crystal, method, remark, result
crystalline Ag3Ni on Al2O3, ML-r²SCAN, a learned potential made the glass, work of adhesion Wad for rigid separation 0.74 J/m2
amorphous GeO2-HfO2 (molar ratio 53:47), ML-r2SCAN+rVV10, a learned potential made the glass, formation energy per atom -2.62 eV/atom